# Approximate values from a learned model for materials that may not exist (not calculations)

When Ni$_3$Sb$_2$Sn in P2$_1$/m is calculated with ML-DFT-r2SCAN, the 450 nm reflectance is 49.8 %.

When Al$_2$Ti$_3$Zn in Cmmm is calculated with ML-DFT-r2SCAN, the stiffness coefficient c$_{44}$ is 115.1 GPa.